Neural-network predictions for real and hypothetical materials (not first-principles results).

1. Tl2AgCrCl6 (C2/m), at 300 K: ML-r²SCAN+U+rVV10 isotopically pure lattice thermal conductivity 0.43 W/m-K
2. MgBeZn4C2S4 (P-1), temperature: 300: ML-r²SCAN+rVV10 Tr(κL)/3 of the isotopically pure material at room temperature (BTE, r2SCAN functional) 4.4 W/m-K